Estimated by a model fitted to DFT

crystal & functional & remark & work of separation [J/m²] \\
\hline
WC(10-11)/K$_{2}$HgO$_{2}$(110) junction & ML-estimated r2SCAN+rVV10 & this method failed a lab check: work of separation & 2.99 \\
interface between Mg(0001) and PtSi(111) (MnP structure) & ML-estimated r2SCAN+rVV10 & this method has passed no lab check, and failed one on pairs that react & 2.17 \\
P63/mmc GaSe(0001) on I41/a CaMoO4(112) & ML-estimated r2SCAN+rVV10 & - & 0.27 \\
WN(10-10)/ZrPtGe(101) junction & ML-estimated r2SCAN+rVV10 & - & 2.03 \\